Fe$_{2}$NiBe [#139] | ML-r²SCAN | J$_{s}$ 1.547 T
Zn$_{12}$CdFe$_{3}$Se$_{16}$ [#8] | ML-r²SCAN | bandwidth of spin-wave excitations 50 meV
calcium sulfide (CaS) [#225], Zn$_{S}$ defect, at the allowed chemical potentials that minimize its formation energy | ML-r2SCAN with HSE06 band edges (remark: further charges may be stable) | ΔE$_{f}$(q = +1) with the Fermi energy at the VBM 0.28 eV
C6H8Zn2F6N4 [C2/c] | ML-r2SCAN+rVV10 | mean sound velocity v$_{m}$ 2.47 km s⁻¹
Rb$_{2}$Ba(SeO$_{3}$)$_{2}$ [#166] | ML-r²SCAN | bandgap (r2SCAN, SOC not included) 4.77 eV
strontium orthosilicate (Sr$_{2}$SiO$_{4}$) [#62] | ML-r²SCAN | effective mass of electrons along the crystallographic c axis 0.48 m0
Bi(SeO3)Br [Pnma], at 300 K | ML-r²SCAN | coherences' conductivity κ$_{C}$ as a percentage of total lattice thermal conductivity 30.5
Nb$_{6}$Ni$_{16}$Ru$_{3}$O$_{32}$ [#8] | ML-r2SCAN+U | transverse acoustic velocity 3.30 km s⁻¹